compound	space group	functional	resistivity times mean free path [×10⁻¹⁶ Ω m²]
Hf3Pt4Zn4	Immm	ML-r²SCAN	15